- Pt (110)/1L PbI₂: ML-r²SCAN+rVV10 unrelaxed work of separation 1.4 J/m²
- Zr (101̄0)/1L PtTe₂: ML-r²SCAN+rVV10 unrelaxed work of separation 3.2 J/m²
- Cr (110)/1L HfS₂: ML-r²SCAN+rVV10 unrelaxed work of separation 2.4 J/m²
- monolayer GaSe on Rh(110): ML-r²SCAN+rVV10 unrelaxed work of separation 1.3 J/m²
- RuO₂ (110)/1L WSe₂: ML-r²SCAN+rVV10 unrelaxed work of separation 0.4 J/m²
- monolayer ZrNCl on Ir(111): ML-r²SCAN+rVV10 unrelaxed work of separation 0.4 J/m²
- graphite/1L BiOI: ML-r²SCAN+rVV10 unrelaxed work of separation 0.3 J/m²
- Ir (110)/1L PdSe₂: ML-r²SCAN+rVV10 unrelaxed work of separation 3.3 J/m²
- Zn (0001)/1L GaS: ML-r²SCAN+rVV10 unrelaxed work of separation 0.3 J/m²
- NiAl (110)/1L GeSe: ML-r²SCAN+rVV10 unrelaxed work of separation 1.5 J/m²
- monolayer PtTe2 on RuAl(110): ML-r²SCAN+rVV10 unrelaxed work of separation 1.9 J/m²
- NiSi₂ (110)/1L PdS₂: ML-r²SCAN+rVV10 unrelaxed work of separation 0.7 J/m²
- TaS₂/1L MoSi₂N₄: ML-r²SCAN+rVV10 unrelaxed work of separation 0.3 J/m²
- NbC (100)/1L HfS₂: ML-r²SCAN+rVV10 unrelaxed work of separation 0.9 J/m²
- Re (0001)/1L InSe: ML-r²SCAN+rVV10 unrelaxed work of separation 2.3 J/m²
- VN (100)/1L WSe₂: ML-r²SCAN+rVV10 unrelaxed work of separation 0.5 J/m²